ML estimates:

[ML-r2SCAN+rVV10] Nb5B6 (010) on Ta2B (001): ΔΦ (Nb5B6 relative to Ta2B) = -0.84 eV
[ML-r2SCAN+rVV10] CuAl2 (211) on Nb3Au (100): ΔΦ (CuAl2 relative to Nb3Au) = 0.26 eV
[ML-r2SCAN+rVV10] PdGa (100) on Tl (10-11): ΔΦ (PdGa relative to Tl) = 0.90 eV
[ML-r2SCAN+rVV10] NiSb2 (010) on FeCo (110): ΔΦ (NiSb2 relative to FeCo) = -0.26 eV